# Neural-network predictions for real and hypothetical materials

formula  symmetry  theory  predicted band gap [eV]
HfRuB  I4̄m2, tetragonal  ML-r2SCAN meta-GGA  0.00
Ba₃Cu₂  P4/mbm, tetragonal  ML-DFT (PBEsol)  0.00
CrPdPt₆  P4/mmm, tetragonal  ML-r2SCAN meta-GGA  0.00
Y₂Ru₅SiB₂  P4/mbm, tetragonal  ML-r2SCAN meta-GGA  0.00